## tetragonal InN$_5$Sc$_4$ (No. 139)
ML-DFT (r2SCAN) results
predicted electronic band gap: 0.50 eV

## Pm$\bar{3}$m ThRh$_3$(100) on a Fm$\bar{3}$m CrN(100) substrate
ML-r2SCAN+rVV10 with HSE06 band edges results
remark: this method failed a lab check
Φ$_{Bn}$: 0.49 eV